{"formula": "triclinic Ba2MgB6O12", "sg": "No. 2", "case": "V_B^{×}, B-rich chemical potentials", "xc": "ML-r2SCAN", "formation energy [eV]": 9.07}
{"formula": "Sr2VN3", "sg": "Cmc21", "case": "neutral N vacancy, N-rich", "xc": "ML-r2SCAN", "formation energy [eV]": 3.20}